{"formula": "NpAsO4", "sg": "Cm", "case": "T = 300 K", "xc": "ML-r²SCAN", "isotopically pure lattice thermal conductivity [W/(m K)]": 4.3}
{"formula": "YIn3Se6", "sg": "P21/m", "case": "temperature: 300", "xc": "ML-r2SCAN+rVV10", "κ_L (avg., isotopically pure, 300 K, r2SCAN-BTE) [W/(m K)]": 0.86}
{"formula": "Cs2NpO4", "sg": "I4/mmm", "xc": "ML-r²SCAN", "κ_L (avg., isotopically pure, 300 K, r2SCAN-BTE) [W/(m K)]": 3.8}
{"formula": "KUO2(BO3)", "sg": "P21/c", "case": "T = 300 K", "xc": "ML-r²SCAN", "isotopically pure lattice thermal conductivity [W/(m K)]": 1.38}
{"formula": "Mg9Al3Zn3GaP12", "sg": "Pnma", "case": "at 300 K", "xc": "ML-r²SCAN", "isotopically pure lattice thermal conductivity [W/(m K)]": 1.98}
{"formula": "MnTi3O8", "sg": "P-4m2", "case": "T = 300 K", "xc": "ML-r²SCAN", "isotopically pure lattice thermal conductivity [W/(m K)]": 9.2}
{"formula": "Sc2InIrO8", "sg": "Cmmm", "case": "T = 300 K", "xc": "ML-r2SCAN+U", "isotopically pure lattice thermal conductivity [W/(m K)]": 11.3}
{"formula": "AgGaSnSe4", "sg": "P-1", "case": "T = 300 K", "xc": "ML-r2SCAN+rVV10", "isotopically pure lattice thermal conductivity [W/(m K)]": 1.16}
{"formula": "Na2MgTi4Bi4O16", "sg": "P1", "case": "temperature: 300", "xc": "ML-r²SCAN", "κ_L (avg., isotopically pure, 300 K, r2SCAN-BTE) [W/(m K)]": 1.56}
{"formula": "Na4Co3Ge3O12Br", "sg": "P-43n", "case": "T = 300 K", "xc": "ML-r²SCAN", "isotopically pure lattice thermal conductivity [W/(m K)]": 2.76}
{"formula": "Ta2Co2InSb", "sg": "P-4m2", "case": "temperature: 300", "xc": "ML-r2SCAN+rVV10", "κ_L (avg., isotopically pure, 300 K, r2SCAN-BTE) [W/(m K)]": 19.2}
{"formula": "Ag3FeTa2O8", "sg": "C2/c", "case": "T = 300 K", "xc": "ML-r2SCAN+U", "isotopically pure lattice thermal conductivity [W/(m K)]": 1.35}